# Values estimated by a neural network for possibly hypothetical materials (not simulated directly)

[ML-r2SCAN with HSE06 band edges] AlN (10-10)/Ca5Ge3 interface (remark: this method failed a lab check): n-type barrier height = 2.53 eV
[ML-r2SCAN with HSE06 band edges] ZnTe (001)/TiB2 interface (remark: this method failed a lab check): n-type barrier height = 1.13 eV
[ML-r2SCAN with HSE06 band edges] Si (110)/Mo3P interface (remark: this method failed a lab check): n-type barrier height = 0.49 eV
[ML-r2SCAN with HSE06 band edges] Ge (001)/Eu interface (remark: this method failed a lab check): n-type barrier height = 0.30 eV
[ML-r2SCAN with HSE06 band edges] Si (110)/ErH2 interface (remark: this method failed a lab check; 4f levels left out): n-type barrier height = 0.33 eV
[ML-r2SCAN with HSE06 band edges] Nb3Pt on In2AsP(001) (remark: this method failed a lab check): n-type barrier height = -0.01 eV
[ML-r2SCAN with HSE06 band edges] ErAs on AlGaN2(000-1) (remark: this method failed a lab check; 4f levels left out): n-type barrier height = 2.01 eV
[ML-r2SCAN with HSE06 band edges] Si (001)/Ti3Ir interface, with segregated Pt (remark: this method failed a lab check): n-type barrier height = 0.40 eV